Estimated by a model fitted to DFT

- I4/mmm TiGa3 (112)/Cmc2_1 HfGeTe4 (010) interface: estimated r2SCAN+rVV10 (remark: this method failed a lab check: work of separation) work of separation 0.57 J/m^2
- Pnma ZrPtGe (001)/P4_2/mnm ZnF2 (110) interface: estimated r2SCAN+rVV10 (remark: this method failed a lab check: work of separation) work of separation 1.37 J/m^2
- P6_3/mmc Re (10-10)/Fm-3m SrF2 (110) interface: estimated r2SCAN+rVV10 (remark: this method failed a lab check: work of separation) work of separation 0.62 J/m^2
- Pm-3m Pd3Sn (111)/Pbcn MgNb2O6 (100) interface: estimated r2SCAN+rVV10 (remark: this method failed a lab check: work of separation) work of separation 0.99 J/m^2
- Fm-3m Ir (110)/Im-3 IrSb3 (110) interface: estimated r2SCAN+rVV10 (remark: this method failed a lab check: work of separation) work of separation 3.32 J/m^2
- P4/mbm Nb3Si2(100) on P-3m1 Zr5Te6(11-20): estimated r2SCAN+rVV10 work of separation 2.76 J/m^2
- CuPd (110) on top of W5Si3 (101) (W5Si3 type): estimated r2SCAN+rVV10 (remark: this method has passed no lab check, and failed one on pairs that react) work of separation 3.89 J/m^2
- Pm-3m MgAg (100)/P6_3/mmc Dy (0001) interface: estimated r2SCAN+rVV10 work of separation 2.34 J/m^2